Estimates for ideal, clean interfaces

{"compound": "cubic RhSi(100) grown on cubic YNiBi(110)", "method": "ML-estimated r²SCAN+rVV10", "remark": "this method failed a lab check: work of separation", "work of separation [J/m²]": 2.14}
{"compound": "P63/mcm Zr5Si3(10-10) on Pnma PtSi(101)", "method": "ML-estimated r²SCAN+rVV10", "work of separation [J/m²]": 3.8}
{"compound": "hexagonal CuS(0001) grown on cubic ScPt(110)", "method": "ML-estimated r²SCAN+rVV10", "work of separation [J/m²]": 2.29}
{"compound": "cubic MgAu(100) grown on cubic Rb2Te(111)", "method": "ML-estimated r²SCAN+rVV10", "remark": "this method failed a lab check: work of separation", "work of separation [J/m²]": 0.5}
{"compound": "Amm2 BaTiO3(100) on I4/mmm Rb2CaH4(001)", "method": "ML-estimated r²SCAN+rVV10", "work of separation [J/m²]": 0.7}
{"compound": "cubic LaS(100) grown on cubic Ti3AlC(100)", "method": "ML-estimated r²SCAN+rVV10", "work of separation [J/m²]": 2.06}
{"compound": "P-3m1 Sc2C(01-11) on F-43m ScPtSb(100)", "method": "ML-estimated r²SCAN+rVV10", "remark": "this method failed a lab check: work of separation", "work of separation [J/m²]": 2.02}
{"compound": "tetragonal Sn(100) grown on cubic Pd(111)", "method": "ML-estimated r²SCAN+rVV10", "work of separation [J/m²]": 3.23}
{"compound": "cubic PbS(110) grown on tetragonal InGaAs2(112) [zincblende (110)]", "method": "ML-estimated r²SCAN+rVV10", "work of separation [J/m²]": 0.92}
{"compound": "P4/mmm CoPt(100) on P6/mmm ThNi2(10-10)", "method": "ML-estimated r²SCAN+rVV10", "work of separation [J/m²]": 4.69}
{"compound": "monoclinic CuAl(11-2) grown on cubic TiRe(110)", "method": "ML-estimated r²SCAN+rVV10", "work of separation [J/m²]": 4.22}
{"compound": "Im-3 CoSb3(110) on F-43m TiPtSn(110)", "method": "ML-estimated r²SCAN+rVV10", "work of separation [J/m²]": 2.53}
{"compound": "cubic Rh(111) grown on cubic InSb(111)A", "method": "ML-estimated r²SCAN+rVV10", "remark": "this method failed a lab check: work of separation", "work of separation [J/m²]": 2.76}
{"compound": "cubic PrPt2(110) grown on rhombohedral Cs2O(10-14)", "method": "ML-estimated r²SCAN+rVV10", "remark": "this method failed a lab check: work of separation", "work of separation [J/m²]": 1.44}
{"compound": "cubic K(110) grown on cubic LuIr2(111)", "method": "ML-estimated r²SCAN+rVV10", "work of separation [J/m²]": 1.45}
{"compound": "tetragonal TiAl(001) grown on cubic DyNiSb(100)", "method": "ML-estimated r²SCAN+rVV10", "remark": "this method failed a lab check: work of separation", "work of separation [J/m²]": 3.32}
{"compound": "hexagonal BaAg5(11-21) grown on cubic PrMg2(111)", "method": "ML-estimated r²SCAN+rVV10", "work of separation [J/m²]": 1.7}
{"compound": "cubic GaSb(110) grown on tetragonal CuAlS2(110)", "method": "ML-estimated r²SCAN+rVV10", "work of separation [J/m²]": 0.47}
{"compound": "P-6m2 TaN(10-11) on Pnma YScO3(001)", "method": "ML-estimated r²SCAN+rVV10", "remark": "this method failed a lab check: work of separation", "work of separation [J/m²]": 2.53}
{"compound": "hexagonal Sc5Si3(10-10) grown on orthorhombic TaB(010)", "method": "ML-estimated r²SCAN+rVV10", "work of separation [J/m²]": 4.02}
{"compound": "hexagonal MoN(11-20) grown on hexagonal NbB2(11-20)", "method": "ML-estimated r²SCAN+rVV10", "work of separation [J/m²]": 3.5}
{"compound": "Ca(111) on top of C-terminated Ti3AlC(001) (antiperovskite type)", "method": "ML-estimated r²SCAN+rVV10", "remark": "this method has passed no lab check, and failed one on pairs that react", "work of separation [J/m²]": 1.63}
{"compound": "Fm-3m Pt(110) on P3221 SiO2(10-11)", "method": "ML-estimated r²SCAN+rVV10", "remark": "this method failed a lab check: work of separation", "work of separation [J/m²]": 2.06}
{"compound": "Pm-3m TiRe(100) on P42/nmc Nb4O5(100)", "method": "ML-estimated r²SCAN+rVV10", "work of separation [J/m²]": 4.46}